Learned estimates of DFT results (not simulated directly)

## Zr₃Au/H-terminated diamond(110) interface
ML-DFT-r2SCAN results
specific interface energy γ_i: 0.76 J/m^2

## VPd₃/6H-SiC(0001̄) interface
ML-DFT-r2SCAN results
specific interface energy γ_i: 0.91 J/m^2